Approximate values: calculated results with some random noise added.

The approximate r²SCAN with HSE06 band edges functional places the p-type Schottky barrier for zinc oxide (000-1) contacted by Ti2Ga (remark: this method failed its lab check) at 2.02 eV.
Within the approximate HSE06 hybrid DFT approximation, the energy of segregation to the interface from within GaAs for beryllium sitting on gallium or indium sites where the In0.5Ga0.5P layer meets the underlying GaAs(001) (1.56 x 10^14 cm^-2) takes the value about -0.03 eV.
For a system consisting of Si substituting for Hf complexed with Sr substituting for Hf in ferroelectric orthorhombic hafnium(IV) oxide, the approximate r2SCAN meta-GGA metastable trap level Et − Ev (2-/3-) is 4.94 eV.
If approximate HSE06 + spin-orbit coupling is used for a ZnS1−xTex (x = 0.3125)/HgxMg1−xS (x = 0.0625) heterostructure on a (001) GaAs substrate, the resulting valence band lineup (ZnS0.6875Te0.3125 measured from Hg0.0625Mg0.9375S) is about 1.7 eV.
With exchange and correlation described by approximate r2SCAN meta-GGA, the Eb for Hf_Y (q = +1) + H_i (q = +1) -> (Hf_Y-H_i) (q = +2) (isolated defects minus complex) for Hf substituting for Y complexed with interstitial H in bixbyite yttrium sesquioxide is about -0.35 eV.
[approximate r2SCAN meta-GGA] The 3D migration barrier for diffusion of the N_As-V_As complex in zinc-blende aluminium arsenide (+1 charge state) is about 3.48 eV.
The 3D migration barrier for migration of the C interstitial in rhombohedral lithium metatantalate (+4 charge state) (remark: In r2SCAN a form with the displaced host atom further from the guest, or the host further rearranged, lies up to 0.2 eV below the lowest compact form), according to approximate HSE06 hybrid DFT, is about 1.79 eV.
Approximate r²SCAN+rVV10 with HSE06 band edges | P4/mmm TiAlN2(001) [rock salt (100)] on P-4m2 AlInP2(100) [zincblende (110)] (remark: this method failed a lab check: a barrier's change between two metals on one substrate) | p-type Schottky barrier | 1.33 eV
